Machine-learning estimates, not calculations

At the ML-r2SCAN+rVV10 level, monoclinic HfZrO₄(001) [ferroelectric hafnia (100)] with a TaGe₂(101̄1) overlayer (remark: this method failed a lab check: work of separation) shows a work of separation W_sep of 1.26 J/m^2. According to ML-r2SCAN+rVV10, MgAl₂O₄(111) with a Hf₃Al₃C₅(0001) overlayer (remark: this method failed a lab check: work of separation) has a work of separation W_sep of 2.55 J/m^2.